Machine-learning estimates for materials that may not exist

| compound | symmetry | case | functional | remark | result |
|---|---|---|---|---|---|
| Ir8Co | I4/mmm | (001) surface | ML-r2SCAN | - | E_vac − E_F 5.1 eV |
| SnInMg6 | P-6m2 | - | ML-r2SCAN | - | plasma frequency 5.8 eV |
| SrZnC2O6 | R-3 | Sr_i | ML-r2SCAN with HSE06 band edges | further charges may be stable | (0/+) thermodynamic transition level above the valence band edge 4.3 eV |
| Cu2Pd10La(031) | Fmmm | - | ML-r2SCAN | - | E_ads(O) from r2SCAN 0.2 eV |
| Ga5Ba5Ge | P-6m2 | - | ML-PBEsol | - | estimated energy band gap 0.0 eV |
| iridium oxide on top of CdZnTe2(110) | - | - | ML-r2SCAN with HSE06 band edges | this method failed a lab check | n-SBH 1.0 eV |
| Mo2GeB2 | P4/mbm | - | ML-PBEsol | - | room-temperature resistivity 28 uOhm cm |
| a-Y0.7Nb0.3O1.8/gallium nitride | - | - | ML-r2SCAN with hybrid band edges | a learned potential made the glass; this method failed a lab check | conduction-band offset ΔE_c (Y0.7Nb0.3O1.8 relative to GaN) 1.2 eV |
| SrHfAsN | P4/nmm | (001) surface | ML-r2SCAN | - | ionisation energy 2.9 eV |
| MnNiO(102) | P4/nmm | - | ML-r2SCAN | - | surface formation energy 1.2 J/m^2 |
| SnCdAuInSe4 | I-4 | V_Au⁰, Au-rich | ML-r2SCAN | - | formation enthalpy 0.0 eV |
| Tb3P2Te | P-3m1 | - | ML-r2SCAN | 4f levels left out | estimated energy band gap 0.0 eV |
| β-In0.25Ga1.75O3/β-In0.5Ga1.5O3 on β-Al0.25In0.5Ga1.25O3(001) | - | - | an ML model of a dielectric-dependent hybrid + spin-orbit coupling | this method failed a lab check | VBO (β-In0.25Ga1.75O3 relative to β-In0.5Ga1.5O3) 0.0 eV |
| Ir3Ni4Ta2Se | I4/mmm | - | ML-r2SCAN+rVV10 | - | formation energy per atom -0.4 eV per atom |
| Hf3Si | P4_2/n | interchange of one Si atom and one Hf atom, charge: 0 | ML-r2SCAN | - | defect formation energy E_form of a closely spaced antisite pair 3.6 eV |
| Rh9V3Ti2Sc6(010) | Cmcm | - | ML-r2SCAN | - | surface formation energy 1.7 J/m^2 |
| RhCrO3 | R3c | - | ML-r2SCAN+U and HSE06 | - | total (electronic + ionic) dielectric constant 12 |
| β-(AlxGa1−x)2O3 (x = 0.75)/β-AlGaO3 heterostructure (substrate: β-Al0.25In0.25Ga1.5O3(001)) | - | - | an ML model of a dielectric-dependent hybrid + spin-orbit coupling | this method failed a lab check | CBO (β-AlGaO3 relative to β-Al1.5Ga0.5O3) -0.4 eV |
| MgIn2SnAs4 | I-42m | - | ML-HSEsol | without LO-TO splitting | highest phonon wavenumber at q = 0 (without LO–TO splitting) 297 cm-1 |
| Sc2MgY2Ba3Te10(511) | Cmc2_1 | - | ML-r2SCAN+rVV10 | - | surface formation energy 0.6 J/m^2 |
| LaLuS3 | P21/m | - | ML-r2SCAN | without LO-TO splitting | highest phonon wavenumber at q = 0 (without LO–TO splitting) 332 cm-1 |
| Hf(BH4)4 | P-43m | - | ML-r2SCAN+rVV10 | - | electron band mass 1.6 m_e |
| amorphous Ni49Fe26B15Ga10 | - | - | ML-r2SCAN | a learned potential made the glass | density ρ 8.1 g/cc |
| BiY3O6 | Cmc2_1 | V_O⁰, O-rich | ML-r2SCAN+rVV10 | - | formation enthalpy 4.1 eV |
| SnGaMg14 | P4/mmm | - | ML-r2SCAN | - | plasma frequency 6.4 eV |
| Li4Ta4OsPt21 | P3m1 | - | ML-r2SCAN | - | B_0 235 GPa |
| Ge10H32CuN2O14Sb4 | P-1 | - | ML-r2SCAN+rVV10 | - | formation energy per atom -0.7 eV per atom |
| Sn2Ti2SrBaF16 | P-3 | - | ML-r2SCAN | - | B_0 25 GPa |
| Y2K2TeS6 | R3 | - | ML-r2SCAN+rVV10 | without LO-TO splitting | highest phonon wavenumber at q = 0 (without LO–TO splitting) 320 cm-1 |
| ScSrKBr6 | P-31c | Br_i | ML-r2SCAN+rVV10 with HSE06 band edges | further charges may be stable | (0/+) thermodynamic transition level above the valence band edge 1.5 eV |
| C8H17B10NO | P2_1 | - | ML-r2SCAN+rVV10 | - | formation energy per atom -0.2 eV per atom |
| R-3m Ba2PCl(0001) on a P6_3mc aluminum nitride (10-10) substrate | - | - | ML-r2SCAN+rVV10 with HSE06 band edges | - | VBO (Ba2PCl relative to AlN) 2.3 eV |